| compound | space group | system | method | isotopically pure lattice thermal conductivity [W/(m K)] |
|---|---|---|---|---|
| U3Sn3Sb2P4Se24 | No. 135 | at 300 K | ML-r²SCAN+rVV10 | 0.57 |